# Output of a DFT surrogate (not first-principles results)

Within ML-r²SCAN, Sr2Al3RhAs4 (No. 115) is found to have a ħω_p of 3.74 eV.

Within ML-r²SCAN, Pa6Si2Ni27P (No. 160) is found to have a ħω_p of 1.68 eV.